| Crystal | Functional | Remark | Electron Schottky barrier [eV] |
|---|---|---|---|
| Bi(0001)/1L-GaTe contact | ML-r2SCAN+rVV10 with HSE06 band edges | this method failed a lab check | 0.44 |
| monolayer HfS2 on PtTe2 | ML-r2SCAN+rVV10 with HSE06 band edges | this method failed a lab check | 0.25 |
| Cr(110)/1L-BiOI contact | ML-r2SCAN+rVV10 with HSE06 band edges | this method failed a lab check | -0.63 |
| IrTe2/1L-SnS contact | ML-r2SCAN+rVV10 with HSE06 band edges | this method failed a lab check | 1.52 |
| Ir(111)/1L-ZrSe2 contact | ML-r2SCAN+rVV10 with HSE06 band edges | this method failed a lab check | 0.47 |
| TaC(100)/1L-PtS2 contact | ML-r2SCAN+rVV10 with HSE06 band edges | this method failed a lab check | 0.75 |
| Re(10-10)/1L-GaS contact | ML-r2SCAN+rVV10 with HSE06 band edges | this method failed a lab check | 0.89 |
| TiN(100)/1L-HfSe2 contact | ML-r2SCAN+rVV10 with HSE06 band edges | this method failed a lab check | 0.14 |